Approximate values from a learned model for known or invented materials.

[ML-r2SCAN] Hf3Pt on amorphous HfSiO4 with 4.5 O/nm² between them (remark: a learned potential made the glass; this method failed a lab check): effective work function = 3.92 eV
[ML-r2SCAN] ThAgAsO (space group P4/nmm): bulk modulus = 112 GPa
[ML-r2SCAN] ZrCrMg2 (space group R-3m): mean linear thermal expansion at 300 K = 14.1 ppm/K
[ML-r2SCAN] Zr2TlN (space group P63/mmc), neutral missing N atom (V_N), N-rich: formation energy = 4.43 eV
[ML-r2SCAN] Na3AlS3 (space group P21/c), (100) surface plane, from the bulk band edges: ionization potential = 5.03 eV
[ML-HSE06] K12Sc6Bi2I24Br3Cl9 (space group P1): estimated band gap = 3.40 eV
[ML-r²SCAN+rVV10] glassy tantalum zinc hafnium oxide (Zn/(Ta+Zn+Hf) = 0.22, Hf/(Ta+Zn+Hf) = 0.11) (remark: a learned potential made the glass): formation energy = -2.91 eV/atom
[ML-r2SCAN] NiPt2Ag (space group R-3m): estimated band gap = 0.00 eV
[ML-r²SCAN+rVV10] PbSCl (space group C2/m): electron effective mass = 0.69 m_e
[ML-r2SCAN] NaCa6Zr23 (space group Cmcm), (101) surface plane: surface energy = 1.16 J/m2
[ML-r²SCAN with HSE06 band edges] hafnium dihydride on a SiGe(110) substrate (remark: this method failed a lab check): electron barrier = 0.58 eV
[ML-r2SCAN] Pd2B on an O-terminated diamond(110) substrate: interface energy = 0.18 J/m²